| Compound | Space group | Case | Functional | Remark | Result |
|---|---|---|---|---|---|
| SrHBr3 | Pna21, #33 | - | ML-HSE06 | - | high-frequency dielectric constant 3.1 |
| Ba4V2CrO12 (barium vanadium chromium oxide) | R-3m, #166 | - | ML-r²SCAN | - | ε∞ (r2SCAN) 4.0 |
| interface between VSi2 and CdS (10-10) | - | - | ML-r²SCAN | - | γ_int 1.6 J/m^2 |
| CaLu2O4 (calcium lutetium oxide) | Pnma, #62 | - | ML-HSE06 | - | high-frequency dielectric constant 3.8 |
| R-3m KLaS2 (10-14) covered by F-43m BeS (100) | - | - | ML-r2SCAN+rVV10 with HSE06 band edges | - | VBO (BeS − KLaS2) 0.4 eV |
| Au in Cu at 400 K | - | - | ML-r²SCAN | - | Gibbs free energy of grain boundary segregation -0.3 eV |
| monolayer SnO on Co(10-10) | - | - | ML-r2SCAN+rVV10 | - | unrelaxed interfacial cleavage energy 1.6 J/m^2 |
| Fm-3m TbAs(100) on Ia-3d Y3Al5O12(100), fit 3 | - | - | ML-r2SCAN+rVV10 | this method failed a lab check | work of separation 1.1 J/m^2 |
| In3Ba on amorphous Al2O3 | - | - | ML-r²SCAN | a learned potential made the glass; this method failed a lab check | metal gate effective work function 3.3 eV |
| LiF (110)–Re (0001) interface | - | - | ML-r2SCAN+rVV10 | this method failed a lab check | work of separation 0.6 J/m^2 |
| F-43m GaN (110) covered by P63mc ZnS (10-10) [4H polytype] | - | - | ML-r2SCAN+rVV10 with HSE06 band edges | - | VBO (ZnS − GaN) 0.2 eV |
| a-Ta–Zr–O (22.7 at.% Ta, 6.8 at.% Zr and 70.5 at.% O) | - | - | ML-r²SCAN | a learned potential made the glass | total dielectric constant (electronic + ionic) 20 |
| Ba6AgN2 (barium silver nitride) | C2/m, #12 | - | ML-r²SCAN | - | average linear thermal expansion coefficient at 300 K 18 ppm/K |
| Ba2BiAlS5 (barium bismuth aluminum sulfide) | Cmc21, #36 | (010) face | ML-r²SCAN | - | ionization energy 5.6 eV |
| amorphous Ta55Si45 oxide | - | - | ML-r²SCAN | a learned potential made the glass | predicted electronic gap counting tail states 3.9 eV |
| CoTaFeCu metallic glass (atomic ratio Co:Ta:Fe:Cu = 75:11:7:7) | - | - | ML-r²SCAN | a learned potential made the glass | ΔEf 0.1 eV/atom |
| amorphous Zn58Ag22In20 oxide | - | - | ML-r²SCAN | a learned potential made the glass | total dielectric constant (electronic + ionic) 14 |
| Sc-Pd-Bi compound ScPdBi | F-43m, #216 | (100) face, from the bulk band edges | ML-HSE06 | - | ionization energy 3.7 eV |
| Pd-Fe-In compound PdFe4In2 | Cmmm, #65 | - | ML-r²SCAN | - | intrinsic resistivity at 300 K 16 μΩ-cm |
| SnNa2Te3 (tin sodium telluride) | Cc, #9 | (010) face | an ML model of the study of adsorption in HSE06 (starting from r2SCAN+rVV10's structures) | - | adsorption energy E_ads of S at the HSE06 level 0.3 eV |
| LaGa3SnS7 (lanthanum gallium tin sulfide) | C2/m, #12 | Ga-on-S antisite, at the allowed chemical potentials that minimize its formation energy | ML-r2SCAN with HSE06 band edges | further charges may be stable | midgap formation energy 2.3 eV |
| Sr4PtAs2 (strontium platinum arsenide) | I-42d, #122 | - | ML-GW (G0W0@HSE06) | - | predicted energy gap 1.8 eV |
| YWN3 (yttrium tungsten nitride) | P21/m, #11 | interstitial N | ML-r2SCAN with HSE06 band edges | further charges may be stable | (+/0) charge transition level above the VBM 1.4 eV |
| TaP2O7 | P21, #4 | (11-1) face, from the bulk band edges | ML-r²SCAN | - | ionization energy 5.5 eV |
| MgCl2 | Ibam | - | ML-HSE06+D3 | - | predicted energy gap 6.9 eV |
| a-Al–La–Ti–B–O (21.8 at.% Al, 8.6 at.% La, 5.4 at.% Ti, 3.1 at.% B and 61.1 at.% O) | - | - | ML-r2SCAN+rVV10 | a learned potential made the glass | mass per unit volume 4.1 g/cc |
| a-AlSbSe (atomic ratio Al:Sb:Se = 14:16:70) | - | - | ML-r²SCAN | a learned potential made the glass | total dielectric constant (electronic + ionic) 16 |
| Y2CuHfO6 (yttrium copper hafnium oxide) | Pc, #7 | - | ML-r2SCANh | - | ΔEf -3.2 eV/atom |
| Al8MnTc2 | C2/m | - | ML-r²SCAN | - | plasma frequency 2.3 eV |
| Ca6IrSb2 (calcium iridium antimonide) | I41/a, #88 | - | ML-r²SCAN | - | intrinsic resistivity at 300 K 101 μΩ-cm |
| interface between crystalline Mo3ZrN4 and a-ZrO2, interfacial oxygen 7 nm⁻² | - | - | ML-r²SCAN | a learned potential made the glass; this method failed a lab check | metal gate effective work function 4.8 eV |
| BaCd2As2 | P-3m1 | - | ML-r2SCAN+rVV10 | - | mean κ_lat at 300 K with no phonon–isotope scattering (r2SCAN phonon BTE) 3 W/(m K) |